Machine-learning estimates, not calculations

Calculations on Im-3m Nb(110) on Pm-3m TmMg(100) with ML-predicted r2SCAN+rVV10 yield a work of separation W_sep of 2.88 J/m².